* Tl₂O (thallium oxide) (space group I4₁/amd): ML-r²SCAN total (electronic + ionic) dielectric constant 37.4